Machine-learning estimates for known or invented materials:

| Compound | Symmetry | Theory | Shear modulus G [GPa] |
|---|---|---|---|
| LaNiAlH$_{2}$ | Amm2, orthorhombic | ML-r2SCAN | 43.5 |